Approximate values from a learned model

Cu3Au(111) on Sr-ended SrSnO3(010) (orthorhombic perovskite structure) | ML-r2SCAN+rVV10 (remark: this method failed a lab check) | work of separation: 0.84 J m⁻²
AlAgS2 (I-42d), platinum on the aluminum site | an ML model of the study of a defect (r2SCAN+rVV10, against HSE06's band edges, with one trapped carrier's self-interaction removed) (remark: further charges may be stable) | formation energy of the defect with the Fermi level at mid-gap, under growth conditions that favour it: 2.06 eV
BiNi6Sc12 (R-3) | ML-r2SCAN | formation energy from the elements: -0.37 eV/atom
a-SiO2-B2O3-ZrO2 (20.5 mol% B2O3 and 10.8 mol% ZrO2, balance SiO2) | ML-r2SCAN+rVV10 (remark: a learned potential made the glass) | mass density: 2.35 g/cm^3
CaSr4Rb2I2F18 (Cc) | ML-r2SCAN | hole effective mass mh*: 32.3 m₀
rhombohedral Al2O3(0001) on top of MoSe2(0001), coincidence cell 2 | ML-r2SCAN+rVV10 (remark: this method failed a lab check) | work of separation: 0.45 J m⁻²
ML SnSe2 supported on Ru(0001) | ML-r2SCAN+rVV10 with HSE06 band edges (remark: this method failed a lab check) | φBn: 0.31 eV
RhGa6Cd2AlSc4 (R32) | ML-r2SCAN | incompressibility: 91 GPa
Mo3Ta on amorphous ZrO2 with 2 O/nm² between them | ML-r2SCAN (remark: a learned potential made the glass; this method failed a lab check) | Φm,eff: 4.01 eV
MgP2 (Pna2_1) | ML-GW (G0W0 from r2SCAN) | predicted electronic band gap: 2.50 eV
Ti2La4O (I4/mmm), (001) face | ML-r2SCAN | workfunction: 2.47 eV
SrSi2O5 (Cmce) | ML-PBEsol+U | high-frequency dielectric constant ε∞: 3.30
Sc3Mg3N5 (Pc) | ML-GW (G0W0 from r2SCAN) | predicted electronic band gap: 2.10 eV
Nb3Al2C(110) on top of Si(100), coincidence cell 4 | ML-r2SCAN+rVV10 (remark: this method failed a lab check) | work of separation: 2.99 J m⁻²
CoAl2Ge2 (P-31m) | ML-LDA | incompressibility: 111 GPa
NbC(100) contact to BaTe(100) | ML-r2SCAN+rVV10 with HSE06 band edges (remark: this method failed a lab check) | φBn: 0.67 eV